Estimated by a model fitted to DFT

{"compound": "HfO2", "space_group": "Pca21", "system": "complex of arsenic replacing an oxygen atom and calcium replacing a hafnium atom", "method": "estimated HSE06", "binding energy (positive if they attract) (As_O(+3) + Ca_Hf(-2) → As_O–Ca_Hf(+1)) [eV]": 1.78}